Machine-learning estimates, not calculations

ZrSe2(0001) (P-3m1)/K3Sb(0001) (P6_3/mmc) / surrogate r²SCAN+rVV10 / ideal work of separation (W_sep): 0.57 J m⁻²